crystal	space group	case	theory	remark	result
niobium oxynitride (NbON)	P2_1/c	-	ML-r2SCANh	-	static εr 27
AlxGa1−xP (x = 0.6875)/GaAs1−xPx (x = 0.1875) heterojunction grown on GaAs(001)	-	-	ML-HSE06 + SOC	this method failed a lab check	CBM of GaAs0.8125P0.1875 relative to Al0.6875Ga0.3125P 0.3 eV
Ni2InSbO6	R3	In migration by the vacancy mechanism, charge: 2, path: the easiest	ML-r2SCAN on a learned potential's paths	-	migration barrier Em 2.3 eV
3C-elemental silver	-	dilute-limit Ru incorporation	ML-DFT (r2SCAN)	-	heat of solution ΔH_sol from the pure element 2.0 eV
RaCo9Cu8O19	Cmm2	-	ML-r2SCAN+U	-	elastic shear modulus 40 GPa
Ba4Os6O18F	I23	-	ML-DFT (r2SCAN)	-	elastic shear modulus 63 GPa
Ti2AlC(0001)/Bi2TeO5(100)	-	-	ML-r2SCAN+rVV10	this method failed a lab check	work per unit area to separate the interface into two free surfaces 4.9 J/m^2
SrGe contact to AlN(000-1)	-	-	ML-DFT (r2SCAN)	-	interface energy 1.7 J/m^2